Machine-learning estimates, not calculations

TaNi3(010) [Pmmn] deposited on palladium silicide (10-10) [P-62m]; ML-r²SCAN+rVV10; work per unit area to separate the interface into two free surfaces: 4.1 J/m2